Formula  Symmetry  System  Method  Remark  Result
film of hexagonal aluminum nitride (0001)A on cubic zirconia(111)  -  -  ML-r2SCAN+rVV10 with HSE06 band edges  -  VBM of AlN relative to ZrO$_{2}$ 0.59 eV
amorphous Ge18Si21Sn5Te56  -  -  ML-r2SCAN with HSE06's shift  a learned potential made the glass; this method failed a lab check  estimated E$_{Tauc}$ 0.77 eV
Fm-3m Pt(111) on Pmn21 Ag3PS4(100)  -  -  ML-r2SCAN+rVV10 with HSE06 band edges  this method failed a lab check  n-type barrier height 1.18 eV
orthorhombic lanthanum indate (001) on top of silicon carbide (110) (F$\bar{4}$3m)  -  -  ML-r2SCAN+rVV10  this method failed a lab check  separation work 3.37 J m-2
platinum ditelluride/1L h-BN  -  -  ML-r2SCAN+rVV10  -  ideal work of separation (unrelaxed) 0.25 J m-2
monoclinic BaSn$_{3}$S$_{4}$  Pm  -  ML-r2SCAN+rVV10  -  m$_{h}$* 0.45 m0
monoclinic Ta$_{2}$Y$_{5}$O$_{12}$  C2  -  ML-r2SCAN+U  -  CBM effective mass 4.6 m0
amorphous barium tantalum oxide (Ba$_{0.59}$Ta$_{0.41}$O$_{1.615}$)  -  -  ML-r2SCAN+rVV10  a learned potential made the glass  ΔE$_{form}$ -3.22 eV per atom
Mg4ZnO5  I4/m  -  ML-HSE06  -  estimated electronic band gap 5.25 eV
Cu2CdSnTe4  I-42m  (102) surface, from the bulk band edges  ML-HSE06  -  E$_{vac}$ − E$_{VBM}$ 5.31 eV
amorphous C68Co9Si23 at 2.917 g/cm³  -  -  ML-r2SCAN+rVV10  a learned potential made the glass  Young's modulus (Y) 316 GPa
In$_{0.625}$Al$_{0.375}$As$_{0.375}$Sb$_{0.625}$–Al$_{0.875}$Ga$_{0.125}$As$_{0.3125}$Sb$_{0.6875}$ heterointerface, strained to GaSb (001)  -  -  ML-HSE06+SOC  this method failed a lab check  CBM of Al$_{0.875}$Ga$_{0.125}$As$_{0.3125}$Sb$_{0.6875}$ relative to In$_{0.625}$Al$_{0.375}$As$_{0.375}$Sb$_{0.625}$ 0.39 eV
orthorhombic Rh$_{8}$InAl$_{2}$Sc$_{3}$Ca$_{4}$  Cmmm  -  ML-r2SCAN  -  bulk elastic modulus 99 GPa
rhombohedral Ti$_{2}$Sr$_{2}$TeO$_{8}$  R3m  at a temperature of 300 K  ML-r2SCAN  -  isotopically pure κ$_{ph}$ 1.76 W/mK
cubic titanium nitride (100) on top of tetragonal Ag$_{2}$BaGeS$_{4}$(001)  -  -  ML-r2SCAN+rVV10  this method failed a lab check  separation work 0.65 J m-2
Pb(111) on CeO2(110) (fluorite structure)  -  -  ML-r2SCAN+rVV10  this method failed a lab check  ideal work of separation (W$_{sep}$) 0.86 J m-2